Approximate values from a learned model for materials that may not exist (not calculations).

ML-DFT (r2SCAN) run on SrAu10Pd2 in Fmmm finished: volume = 19.0 A^3/atom
ML-r2SCAN+rVV10 run on I-42d silver indium selenide (110)/Fm-3m titanium carbide (100) junction finished: closest atomic contact across the interface = 2.18 Å